Surrogate-model predictions

surrogate hybrid DFT (HSE06) run on Si, Co–C complex (Coᵢ–Cᵢ) finished: binding energy (positive if they attract) (C_i(-1) + Co_i(+1) → C_i–Co_i(0)) = 1.48 eV
ML-hybrid DFT (HSE06) run on HfZrO4 (Pc), Ba on Zr's site next to F on O's site, an ordered alloy finished: binding energy (positive if they attract) (Ba_Zr(0) + F_O(+1) → Ba_Zr–F_O(+1)) = 0.59 eV
ML-predicted hybrid DFT (HSE06) run on monoclinic ZrO₂, K–C complex (Kᵢ–C_{O}) finished: binding energy (positive if they attract) (C_O(+2) + K_i(+1) → C_O–K_i(+3)) = -0.01 eV
estimated hybrid DFT (HSE06) run on beta-Ga2O3 (C2/m), interstitial Co next to interstitial Na finished: binding energy (positive if they attract) (Co_i(+1) + Na_i(+1) → Co_i–Na_i(+2)) = -0.28 eV
ML-estimated hybrid DFT (HSE06) run on monoclinic HfO₂ (P2₁/c), K–C complex (K_{Hf}–C_{O}) finished: binding energy (positive if they attract) (between neutral defects) = 7.63 eV
ML-estimated hybrid DFT (HSE06) run on GaAs, Cl–K complex (Clᵢ–K_{Ga}) finished: binding energy (positive if they attract) (K_Ga(0) + Cl_i(+1) → K_Ga–Cl_i(+1)) = 0.81 eV
surrogate hybrid DFT (HSE06) run on HfSiO4 (I41/amd), Al on Hf's site next to Si on Hf's site finished: binding energy (positive if they attract) (Al_Hf(0) + Si_Hf(+2) → Al_Hf–Si_Hf(+2)) = 0.68 eV
surrogate hybrid DFT (HSE06) run on 2H-MoS₂ (P6₃/mmc), Fe–Br complex (Fe_{Mo}–Br_{S}) finished: binding energy (positive if they attract) (Br_S(+1) + Fe_Mo(0) → Br_S–Fe_Mo(+1)) = 0.01 eV
ML-hybrid DFT (HSE06) run on anatase (TiO₂), Fe–vacancy complex (Feᵢ–V_{O}) finished: binding energy (positive if they attract) (between neutral defects) = 0.05 eV
ML-predicted hybrid DFT (HSE06) run on α-quartz GeO₂, S–S complex (S_{O}–S_{O}) finished: binding energy (positive if they attract) (Fermi level at the host's own trapped hole's level) = -1.03 eV
ML-hybrid DFT (HSE06) run on theta-Al₂O₃, C–F complex (Cᵢ–F_{O}) finished: binding energy (positive if they attract) (F_O(+1) + C_i(+2) → F_O–C_i(+3)) = -0.98 eV
ML-estimated hybrid DFT (HSE06) run on InP, pair made of vanadium in an interstitial position and N on the P site finished: binding energy (positive if they attract) (N_P(0) + vanadium_i(0) → N_P–vanadium_i(0)) = 0.53 eV
ML-predicted hybrid DFT (HSE06) run on ZnO, Si–Ge complex (Si_{Zn}–Ge_{Zn}) finished: binding energy (positive if they attract) (between neutral defects) = 0.06 eV
ML-hybrid DFT (HSE06) run on Cu2O (Pn-3m), Be on Cu's site next to a vacancy of O finished: binding energy (positive if they attract) (Be_Cu(0) + v_O(0) → Be_Cu–v_O(0)) = 0.18 eV
ML-estimated hybrid DFT (HSE06) run on wurtzite GaN (P63mc), Ti on Ga's site next to Y on Ga's site finished: binding energy (positive if they attract) (Ti_Ga(0) + Y_Ga(0) → Ti_Ga–Y_Ga(0)) = 0.14 eV
ML-predicted hybrid DFT (HSE06) run on alpha-quartz SiO₂ (P3₂21), Zr–Nb complex (Zr_{Si}–Nb_{Si}) finished: binding energy (positive if they attract) (Nb_Si(+1) + Zr_Si(0) → Nb_Si–Zr_Si(+1)) = 0.13 eV
ML-predicted hybrid DFT (HSE06) run on AlN, N–C complex (N_{Al}–C_{N}) finished: binding energy (positive if they attract) (Fermi level at mid-gap) = 2.44 eV
ML-hybrid DFT (HSE06) run on Ge, Fe–P complex (Feᵢ–P_{Ge}) finished: binding energy (positive if they attract) (P_Ge(+1) + Fe_i(0) → P_Ge–Fe_i(+1)) = 0.06 eV
ML-estimated hybrid DFT (HSE06) run on MgO (Fm-3m), S on O's site next to interstitial Cu finished: binding energy (positive if they attract) (Fermi level at the conduction band's bottom) = 0.71 eV
ML-predicted hybrid DFT (HSE06) run on 2H-WSe2 (P63/mmc), Cl on Se's site next to Ga on W's site finished: binding energy (positive if they attract) (Fermi level at the valence band's top) = 0.85 eV
ML-hybrid DFT (HSE06) run on hexagonal La₂O₃, Se–Ga complex (Se_{O}–Ga_{La}) finished: binding energy (positive if they attract) (Ga_La(0) + Se_O(0) → Ga_La–Se_O(0)) = 1.21 eV
ML-estimated hybrid DFT (HSE06) run on h-BN (P63/mmc), Ag on B's site next to Ta on B's site finished: binding energy (positive if they attract) (between neutral defects) = 4.86 eV
surrogate hybrid DFT (HSE06) run on 2H-WS₂, Sr–Sr complex (Sr_{W}–Sr_{W}) finished: binding energy (positive if they attract) (Sr_W(-1) + Sr_W(0) → Sr_W–Sr_W(-1)) = 1.69 eV
ML-hybrid DFT (HSE06) run on zinc-blende Si₀.₅Ge₀.₅, Si–O complex (Si_{Ge}–O_{Ge}), modeled as an ordered alloy finished: binding energy (positive if they attract) (O_Ge(+2) + Si_Ge(0) → O_Ge–Si_Ge(+2)) = 0.24 eV
estimated hybrid DFT (HSE06) run on tetragonal SrTiO3 (I4/mcm), Ga on Sr's site next to Sn on Ti's site finished: binding energy (positive if they attract) (Fermi level at the host's own trapped hole's level) = -0.02 eV
ML-estimated hybrid DFT (HSE06) run on monoclinic InGaZnO₄ (P2/m), Zn–As complex (Zn_{Ga}–As_{O}), modeled as an ordered alloy finished: binding energy (positive if they attract) (As_O(-1) + Zn_Ga(-1) → As_O–Zn_Ga(-2)) = -0.34 eV
estimated hybrid DFT (HSE06) run on cubic C (Fd-3m), Cr–Ge complex (Crᵢ–Ge_{C}) finished: binding energy (positive if they attract) (Ge_C(0) + Cr_i(0) → Ge_C–Cr_i(0)) = 0.86 eV
estimated hybrid DFT (HSE06) run on CuAu-type In₀.₅Ga₀.₅As, Sc–Li complex (Sc_{Ga}–Li_{Ga}), modeled as an ordered alloy finished: binding energy (positive if they attract) (Li_Ga(-2) + Sc_Ga(0) → Li_Ga–Sc_Ga(-2)) = -0.03 eV
ML-hybrid DFT (HSE06) run on tetragonal ZrSiO₄ (I4₁/amd), P–C complex (P_{Zr}–C_{Zr}) finished: binding energy (positive if they attract) (C_Zr(0) + P_Zr(+1) → C_Zr–P_Zr(+1)) = 1.02 eV
estimated hybrid DFT (HSE06) run on GaP, F–C complex (Fᵢ–Cᵢ) finished: binding energy (positive if they attract) (C_i(-2) + F_i(-1) → C_i–F_i(-3)) = -0.14 eV
surrogate hybrid DFT (HSE06) run on GaSb, Ti–Ni complex (Ti_{Ga}–Ni_{Ga}) finished: binding energy (positive if they attract) (Fermi level at the conduction band's bottom) = 0.19 eV
ML-predicted hybrid DFT (HSE06) run on rhombohedral LaAlO3 (R-3c), vacancy of Al next to a vacancy of Al finished: binding energy (positive if they attract) (Fermi level at the valence band's top) = -1.43 eV